formula & theory & unrelaxed work of separation [J/m²] \\
\hline
V(110) contact to ML SnO & ML-r2SCAN+rVV10 & 1.79 \\